Properties predicted by machine learning (not calculations):

compound & theory & remark & result \\
\hline
R-3m Al4C3(0001) on Cmcm SnSe(010) & ML-r²SCAN+rVV10 with HSE06 band edges & - & valence band discontinuity ΔE_v (positive if higher in Al4C3) -0.37 eV \\
AgLaOS(001)/Ba3P4(110) junction & ML-r²SCAN+rVV10 with HSE06 band edges & - & valence band discontinuity ΔE_v (positive if higher in AgLaOS) -0.74 eV \\
MgI2(0001)/Cu2ZnSnS4(001) junction & ML-r²SCAN+rVV10 with HSE06 band edges & - & valence band discontinuity ΔE_v (positive if higher in MgI2) -1.80 eV \\
GaS(0001)/CuGaSe2(110) junction & ML-r²SCAN+rVV10 with HSE06 band edges & - & valence band discontinuity ΔE_v (positive if higher in GaS) -0.52 eV \\
Tb2O2Te(103)/InP(111)A junction, fit 3 & ML-r²SCAN+rVV10 with HSE06 band edges & 4f levels left out & valence band discontinuity ΔE_v (positive if higher in Tb2O2Te) -0.06 eV \\
ZrSiO4(110)/BaSe(100) junction & ML-r²SCAN+rVV10 with HSE06 band edges & - & valence band discontinuity ΔE_v (positive if higher in ZrSiO4) -3.68 eV \\
CuAlS2(110)/HfGeO4(001) junction & ML-r²SCAN+rVV10 with HSE06 band edges & - & valence band discontinuity ΔE_v (positive if higher in CuAlS2) 3.36 eV \\
Fm-3m NaI(100) on R-3m RbSmSe2(10-14) & ML-r²SCAN+rVV10 with HSE06 band edges & 4f levels left out & valence band discontinuity ΔE_v (positive if higher in NaI) -0.99 eV \\
P63mc InN(0001)A on I4/mmm BaO2(110) & ML-r²SCAN+rVV10 with HSE06 band edges & - & valence band discontinuity ΔE_v (positive if higher in InN) 0.97 eV \\
HfSiO4(101)/Cu3AsS4(010) junction, fit 2 & ML-r²SCAN+rVV10 with HSE06 band edges & - & valence band discontinuity ΔE_v (positive if higher in HfSiO4) -1.74 eV \\
CuBr(100)/CuGaS2(101) junction & ML-r²SCAN+rVV10 with HSE06 band edges & - & valence band discontinuity ΔE_v (positive if higher in CuBr) 0.29 eV \\
Cmc21 Cs2Se3(110) on P-421m BaS3(100), fit 2 & ML-r²SCAN+rVV10 with HSE06 band edges & - & valence band discontinuity ΔE_v (positive if higher in Cs2Se3) 0.71 eV \\
Fd-3m ZnAl2S4(110) on Pnma GeS(001) & ML-r²SCAN+rVV10 with HSE06 band edges & - & valence band discontinuity ΔE_v (positive if higher in ZnAl2S4) -1.80 eV \\
BaMg2As2(0001)/tetragonal PbTiO3(100) junction & ML-r²SCAN+rVV10 with HSE06 band edges & - & valence band discontinuity ΔE_v (positive if higher in BaMg2As2) 2.05 eV \\
TeO2(101)/BeTe(110) junction & ML-r²SCAN+rVV10 with HSE06 band edges & - & valence band discontinuity ΔE_v (positive if higher in TeO2) -2.58 eV \\
Cu2SiSe3(010)/CaMg2Sb2(0001) junction & ML-r²SCAN+rVV10 with HSE06 band edges & - & valence band discontinuity ΔE_v (positive if higher in Cu2SiSe3) -0.48 eV \\
PbTi3O7(101)/rhombohedral Al2O3(11-23) junction & ML-r²SCAN+rVV10 with HSE06 band edges & - & valence band discontinuity ΔE_v (positive if higher in PbTi3O7) 0.81 eV \\
rhombohedral BaTiO3(11-20)/Rb2PtCl6(100) junction & ML-r²SCAN+rVV10 with HSE06 band edges & - & valence band discontinuity ΔE_v (positive if higher in BaTiO3) 0.42 eV \\
RbLaS2(0001)/CuPN2(100) junction, fit 3 & ML-r²SCAN+rVV10 with HSE06 band edges & - & valence band discontinuity ΔE_v (positive if higher in RbLaS2) 0.72 eV \\
V2Se9(110)/Rb2PtCl6(110) junction & ML-r²SCAN+rVV10 with HSE06 band edges & - & valence band discontinuity ΔE_v (positive if higher in V2Se9) 1.75 eV \\
R-3m BaTiF6(10-10) on P-43m Cu3NbSe4(110) & ML-r²SCAN+rVV10 with HSE06 band edges & - & valence band discontinuity ΔE_v (positive if higher in BaTiF6) -5.48 eV \\
CuInS2(110)/ferroelectric orthorhombic HfO2(100) junction & ML-r²SCAN+rVV10 with HSE06 band edges & - & valence band discontinuity ΔE_v (positive if higher in CuInS2) 3.05 eV \\
CdSiAs2(101)/SiO2(101) (I-42d) junction & ML-r²SCAN+rVV10 with HSE06 band edges & - & valence band discontinuity ΔE_v (positive if higher in CdSiAs2) 4.15 eV \\
P-3m1 SnSe2(0001) on Fm-3m AgCl(110) & ML-r²SCAN+rVV10 with HSE06 band edges & - & valence band discontinuity ΔE_v (positive if higher in SnSe2) -0.29 eV \\
TiO2(112) (I41/amd)/BAs(100) junction & ML-r²SCAN+rVV10 with HSE06 band edges & - & valence band discontinuity ΔE_v (positive if higher in TiO2) -3.31 eV \\
Na3OCl(110)/TiNiSn(110) junction & ML-r²SCAN+rVV10 with HSE06 band edges & - & valence band discontinuity ΔE_v (positive if higher in Na3OCl) -2.48 eV \\
WSe2(0001)/SiC(110) (F-43m) junction, fit 3 & ML-r²SCAN+rVV10 with HSE06 band edges & - & valence band discontinuity ΔE_v (positive if higher in WSe2) 1.30 eV \\
KHgF3(110)/MgMoN2(10-10) junction, fit 2 & ML-r²SCAN+rVV10 with HSE06 band edges & - & valence band discontinuity ΔE_v (positive if higher in KHgF3) -2.35 eV \\
Fd-3m Ca2Nb2O7(110) on Cmc21 Bi2SiO5(110) & ML-r²SCAN+rVV10 with HSE06 band edges & - & valence band discontinuity ΔE_v (positive if higher in Ca2Nb2O7) 0.51 eV \\
BP(110)/KMgF3(110) junction & ML-r²SCAN+rVV10 with HSE06 band edges & - & valence band discontinuity ΔE_v (positive if higher in BP) 5.95 eV \\
Nd2O3(0001)/SiS2(010) junction & ML-r²SCAN+rVV10 with HSE06 band edges & 4f levels left out & valence band discontinuity ΔE_v (positive if higher in Nd2O3) 0.52 eV \\
SnO2(110)/BP(100) junction, fit 2 & ML-r²SCAN+rVV10 with HSE06 band edges & - & valence band discontinuity ΔE_v (positive if higher in SnO2) -2.68 eV \\